Surrogate-model predictions (not simulated directly).

At the ML-r2SCAN level, VRhIr2Pt2 (C2/m) shows a reflectivity at 633 nm of 74.1 %. At the ML-r2SCAN level, Mn3SC2 (P6_3/mmc, No. 194) shows a reflectivity at 633 nm of 51.5 %. According to ML-r2SCAN, Sr2AgCu2 (R-3c, No. 167) has a reflectivity at 633 nm of 63.5 %. According to ML-r2SCAN, ScV6Sn6 (P4mm, No. 99) has a reflectivity at 633 nm of 49.5 %.